Compound  Functional  Remark  Density [g/cm^3]
non-crystalline Te0.7Mg0.21Ta0.09Ox  ML-r2SCAN+rVV10  a learned potential made the glass  5.47
amorphous Ti44Si32Bi17Nb7 oxide  ML-r2SCAN+rVV10  a learned potential made the glass  4.30
non-crystalline In0.55Ga0.25Zn0.12Hf0.08Ox  ML-r2SCAN+rVV10  a learned potential made the glass  6.64
non-crystalline Nb0.47P0.36Ti0.17Ox  ML-r2SCAN+rVV10  a learned potential made the glass  3.57